Q: What does ML-r²SCAN give for La2AgSb15PRh6 (R3)?
A: The reflectance (550 nm) is 54.8 %.

Task: estimate the ML-r²SCAN result for CaScHf3N5 (P63mc).
Answer: interband ε2 (1 eV) 12.3

Task: estimate the ML-r²SCAN result for Y₄GaAsSe₂ (P2/m).
Answer: states at Fermi level 0.206 per eV per atom

Q: What does ML-r²SCAN give for La₅V₄Ga (P4/mmm)?
A: The interband ε2 (5 eV) is 5.73.

Task: estimate the ML-r²SCAN result for Hg₃SbBr₂F₆ (C2/m).
Answer: estimated least direct gap with spin-orbit coupling 1.25 eV

Task: estimate the ML-r2SCAN+rVV10 result for Rh(111) on W-ended W2B(001) (CuAl2 structure) (remark: this method failed a lab check).
Answer: contact angle 0 degrees

Q: What does ML-r²SCAN give for Mn₂P₇N₆O₆ (R3̄)?
A: The lead of parallel spins over the best other order is -9 meV per magnetic atom.

Q: What does ML-r²SCAN give for Y₂Ti₂V₂O (I4/mmm)?
A: The daylight through a 10 nm film is 24.9 %.

Q: What does ML-r2SCAN+rVV10 with HSE06 band edges give for BeSe(110) (F4̄3m) on SrV₂O₆(100) (Pnma)?
A: The conduction offset (film less substrate) is 2.58 eV.

Task: estimate the ML-r²SCAN result for Pt₅InV (P4/mmm).
Answer: elastic constant (C44) 89.8 GPa

Q: What does ML-r2SCAN+rVV10 give for GaSb₂Te₄ (R3̄m)?
A: The transverse sound speed is 1.48 km/s.

Q: What does ML-HSE06 give for Sr2ErRuO6 (P21/c)?
A: The reflectance below the gap is 0.139.

Q: What does ML-r²SCAN give for amorphous W51B39Ni10 (remark: a learned potential made the glass)?
A: The mean coordination is 11.3.

Task: estimate the ML-r²SCAN result for Mo₂Ni (Fmmm).
Answer: reflectance (633 nm) 63.5 %

Q: What does ML-r2SCAN+rVV10 shifted to the HSE06 gap give for (NH₄)₂PbBr₆ (Fm3̄m)?
A: The efficiency of an ideal solar cell 0.5 μm thick by direct absorption is 10.9 %.

Q: What does ML-r²SCAN give for Hf₄TaVFePd₉ (P4/mmm)?
A: The absorption of a small sphere in water (400 to 700 nm) is 14.5 μm²/μm³.